Surrogate-model predictions

formula	symmetry	system	theory	binding energy of the complex (E_F at the CBM, energy cost of separating the pair) [eV]
monoclinic hafnia	P21/c	Re replacing Hf next to interstitial Cu (Re_Hf–Cu_i)	surrogate DFT-HSE06	0.6